Estimates, from a fitted model

Columns: ML-estimated c lattice parameter [Å]; ML-estimated heat of formation [eV per atom]; ML-estimated nanoindentation hardness [GPa]; ML-estimated volume per atom [Å³]
SrMg0.08Zn1.92Sb2 [P-3m1]: 8.07, -0.56, 2.2, 27
Li₃Er₂I₉ [P6₃/mmc]: 14.80, -1.49, 0.9, 35
TmMg₂F₉ [P6₃/mmc]: 10.10, -3.70, 3.8, 13.3
ZrMn₁.₇₅Al₀.₂₅ [P6₃/mmc]: 8.62, -0.28, 9, 15.6
CaAlGeH [P3m1]: 4.702, -0.50, 4.1, 18.1
Rb₁.₅₆Ni₀.₈₃Ti₇.₁₇O₁₆ [I4/m]: 7.56, -3.06, 9, 12.3
Al₀.₉₆Ga₀.₀₄Be₂ [P3̄m1]: 5.91, -0.04, 7.8, 10.8
Na₃Ga₉B₈O₂₇ [P6̄2m]: 7.91, -2.44, 9, 10.6
Li₂Sn(HO)₆ [R3̄]: 10.96, -1.49, 1.4, 8.4
Li3TiF7 [I41/a]: 9.85, -3.37, 2.4, 10.7
Lu0.93Ho0.07VO4 [I41/amd]: 6.45, -3.15, 7.3, 12.9
Pd₃In₂Se₂ [R3̄m]: 15.10, -0.54, 2.7, 19.3
Yb₅Cu₃ [I4/mcm]: 7.76, -0.20, 1.2, 26
SmTiGa [P6/mmm]: 6.90, -0.50, 4.6, 22
Ti0.84Zr0.044O0.176Al0.94 [P4/mmm]: 10.20, -0.84, 5.5, 15.3
Er18Ta9Ga2B8 [P4/mbm]: 6.16, -0.35, 5.8, 20
HfB₂Rh₂C [I4/mmm]: 9.45, -0.58, 11, 11.1
Na5NiWO2 [P4/mmm]: 7.51, -0.87, 2.5, 19.0
Sr₂SnGe₂ [P4/mbm]: 4.755, -0.61, 2.6, 28
SrEu₂NiO₅ [P4/mbm]: 7.54, -2.88, 8, 13.2
ZrTiAsP [P6₃mc]: 12.42, -1.28, 7.4, 17.6
BaNi₂As₁.₉P₀.₁ [I4/mmm]: 12.78, -0.73, 3.8, 20
Ca₂ClN [R3̄m]: 23.38, -1.81, 4.2, 19.1
Na₂S₉Pd₁₄ [I4/m]: 5.40, -0.44, 2.7, 16.5